Within ML-r²SCAN, Ta5Ge4 (I-42m) is found to have a predicted energy gap of 0.00 eV. tetragonal Ba2I7InP7Rb5 (P4/mbm, tetragonal) was studied in ML-r²SCAN+rVV10, where its CBM effective mass equals 1.63 m₀. melt-quenched amorphous Fe-Hf-C (4 at.% Hf and 3 at.% C, balance Fe) was studied in ML-r²SCAN (remark: a learned potential made the glass), where its formation energy per atom equals 0.13 eV/atom. A (010)-oriented surface of orthorhombic BaCaEuSb2 (Cmc2_1, orthorhombic) was studied in ML-r²SCAN+rVV10, where its E_vac − EF equals 2.20 eV.